## AuPb4 (space group Ccce), (100) slab
ML-r2SCAN meta-GGA results
work function Φ: 3.9 eV

## Rh2Ag (space group I4/mmm), single Ag ↔ Rh site swap, charge: 0
ML-r2SCAN meta-GGA results
energy required to interchange two atoms on nearby lattice sites: 0.2 eV

## CaZnIn4Ge2N8 (space group Imm2)
ML-r2SCANh results
remark: without LO-TO splitting
highest optical phonon frequency at Γ: 758 cm^-1

## FP2 (space group Imm2), (011) surface
ML-r2SCAN meta-GGA results
surface energy σ: 0.1 J/m²